{"formula": "a-Ge0.21Se0.56S0.23", "xc": "ML-r2SCAN", "remark": "a learned potential made the glass", "εs": 6.81}